Machine-learning estimates, not calculations

crystal & symmetry & system & functional & remark & result \\
\hline
α-quartz silica & - & pair made of a Mg-on-Si substitution and a Zn-on-Si substitution & ML-estimated hybrid DFT (HSE06) & shallow levels aren't counted & (-2/-3) thermodynamic transition level above the valence band edge 4.51 eV \\
4H-silicon carbide & - & pair made of a Bi-on-Si substitution and a native C interstitial & ML-predicted hybrid DFT (HSE06) & shallow levels aren't counted & (+3/+2) thermodynamic transition level above the valence band edge 0.29 eV \\
wurtzite gallium nitride & P6$_3$mc & pair made of a F-on-N substitution and a N vacancy defect & ML-estimated hybrid DFT (HSE06) & shallow levels aren't counted & (+1/0) thermodynamic transition level above the valence band edge 2.98 eV \\
w-aluminum nitride & - & pair made of a Fe-on-Al substitution and a Li-on-Al substitution & ML-predicted hybrid DFT (HSE06) & shallow levels aren't counted & (-2/-3) thermodynamic transition level above the valence band edge 4.64 eV \\
alpha-Al2O3 & R-3c & Ga on Al's site next to P on Al's site & surrogate hybrid DFT (HSE06) & shallow levels aren't counted & (+2/0) thermodynamic transition level above the valence band edge 4.83 eV \\
cubic indium(III) oxide & - & pair made of a C-on-In substitution and interstitial Mn & ML-hybrid DFT (HSE06) & shallow levels aren't counted & (+3/+2) thermodynamic transition level above the valence band edge 1.47 eV \\
monoclinic hafnia & P2$_1$/c & pair made of an In-on-Hf substitution and interstitial N & estimated hybrid DFT (HSE06) & shallow levels aren't counted & (+1/0) thermodynamic transition level above the valence band edge 2.34 eV \\
HfZrO4 & Pc & Fe on Hf's site next to La on Hf's site, an ordered alloy & ML-predicted hybrid DFT (HSE06) & shallow levels aren't counted & (+1/0) thermodynamic transition level above the valence band edge 0.75 eV \\
diamond cubic Si & Fd-3m & interstitial Fe next to interstitial vanadium (V, which isn't a vacancy) & surrogate hybrid DFT (HSE06) & shallow levels aren't counted & (+2/+1) thermodynamic transition level above the valence band edge 0.31 eV \\